According to ML-r²SCAN+rVV10, Al and Zn on each other's sites in AgZn2AlTe4 (I-4) (charge: 0) has an energy to exchange two nearby atoms of 0.24 eV.
According to ML-DFT (r2SCAN), Pd and V on each other's sites in VPd3 (P63/mmc) (charge: 0) has an energy to exchange two nearby atoms of 0.54 eV.